Estimated by a model fitted to DFT

| Crystal | Theory | Remark | Interfacial work of separation [J/m²] |
|---|---|---|---|
| I4/mmm WSi2(110) on R-3 MgTiO3(0001) | ML-r2SCAN+rVV10 | this method failed a lab check: work of separation | 0.9 |
| orthorhombic scandium monosilicide (010) covered by rhombohedral PdCoO2(01-12) | ML-r2SCAN+rVV10 | - | 2.6 |
| cubic copper(I) chloride (111)A covered by cubic copper(110) | ML-r2SCAN+rVV10 | this method failed a lab check: work of separation | 0.6 |
| P42/nmc HfO2(100) on R-3m RbLaO2(10-14) | ML-r2SCAN+rVV10 | - | 1.9 |